compound	symmetry	system	theory	remark	result
magnesium gallium aluminum telluride (MgGaAlTe<sub>4</sub>)	P4/nbm	H interstitial (H<sub>i</sub>), growth conditions giving the lowest defect formation energy	ML-r²SCAN+rVV10 with HSE06 band edges	further charges may be stable	defect formation energy at mid-gap 1.61 eV
Hf<sub>2</sub>TeS<sub>6</sub>	C2/m	substitutional Sb on the Te site (SbTe), growth conditions giving the lowest defect formation energy	ML-r²SCAN+rVV10 with HSE06 band edges	further charges may be stable	defect formation energy at mid-gap 0.26 eV
strontium titanium oxide (Sr<sub>3</sub>Ti<sub>2</sub>O<sub>7</sub>)	I4/mmm	substitutional Sm on the Sr site (SmSr), growth conditions giving the lowest defect formation energy	ML-r²SCAN with HSE06 band edges	further charges may be stable	defect formation energy at mid-gap -1.89 eV
NbSbO<sub>4</sub>	Cc	substitutional N on the O site (NO)	an ML model of the study of a defect (r²SCAN, against HSE06's band edges)	further charges may be stable	defect formation energy for a midgap Fermi level, minimized over the allowed atomic chemical potentials 2.54 eV
Sb<sub>4</sub>Te<sub>5</sub>S	P2<sub>1</sub>2<sub>1</sub>2<sub>1</sub>	substitutional As on the S site (AsS)	an ML model of the study of a defect (r²SCAN+rVV10, against HSE06's band edges)	further charges may be stable	defect formation energy for a midgap Fermi level, minimized over the allowed atomic chemical potentials 0.34 eV
Ca4Bi2S	I4/mmm	S on Ca's site, in the growth that favours it most	ML-r²SCAN+rVV10 with HSE06 band edges	further charges may be stable	defect formation energy at mid-gap 2.15 eV
La<sub>2</sub>Cd<sub>2</sub>Hg<sub>2</sub>Pd<sub>2</sub>S<sub>9</sub>	Cmcm	native S interstitial (S<sub>i</sub>), growth conditions giving the lowest defect formation energy	ML-r²SCAN+rVV10 with HSE06 band edges	further charges may be stable	defect formation energy at mid-gap 1.08 eV
Li4CaSi2S2	P-3m1	S on Ca's site, in the growth that favours it most	ML-r²SCAN+rVV10 with HSE06 band edges	further charges may be stable	defect formation energy at mid-gap 2.83 eV
yttrium bismuth oxide (YBiO<sub>3</sub>)	Pnma	substitutional Fe on the Y site (FeY), growth conditions giving the lowest defect formation energy	ML-r²SCAN with HSE06 band edges	further charges may be stable	defect formation energy at mid-gap 1.03 eV
Dy7As3Se6	P-31m	As on Dy's site, in the growth that favours it most	ML-r²SCAN+rVV10 with HSE06 band edges	further charges may be stable	defect formation energy at mid-gap 2.28 eV
Na4Sb3NbO12	R3	N on O's site	an ML model of the study of a defect (r²SCAN, against HSE06's band edges)	further charges may be stable	defect formation energy for a midgap Fermi level, minimized over the allowed atomic chemical potentials 3.55 eV
calcium indium phosphide (Ca<sub>3</sub>In<sub>2</sub>P<sub>4</sub>)	C2/c	substitutional Y on the Ca site (YCa), growth conditions giving the lowest defect formation energy	ML-r²SCAN with HSE06 band edges	further charges may be stable	defect formation energy at mid-gap 0.80 eV